Estimates, from a fitted model

ML-estimated formation enthalpy [eV/at.]
Zn₃O -0.64
Si₀.₂₄Ge₀.₇₆ -0.04
Si₃RuO₈ -2.56
SnN₃ 0.45
SrYbF₅ -4.23
Ca₅Sn₃ -0.71
Ag₀.₈₈Sb₀.₁₂ -0.01
Sr11Cr2Se2S12 -2.09
TaVH0.94 (C222) -0.13
Sn0.89Si0.11 -0.01
Cl26Co2Cs10Hf3 -2.14
TeBr₄ -0.39
CsH₂F₃ -2.17
TbSe₂ -1.75
Cs₂NbBr₆ -1.63
Ga3Pt (P42/mnm) -0.47
Ca₃Mg -0.07
CSCl 0.02
IrGaS -0.68
TaPdF₇ (P2₁/m) -2.72
TiMn₂Au -0.29
GdPd₃S₄ -0.99
BaZn2Co3As5 -0.47
Ga₃Fe₂Te₂ -0.29
ZnSi2 0.00
Hf₂N₂O -2.47
SrPd₃ -0.47
Li₄ReAs₃ -0.49
HfZnNi2 -0.45
SrSiF₆ -3.81
ZnCo -0.11
Cs₃Ba₂YO₇ (Pmmm) -2.27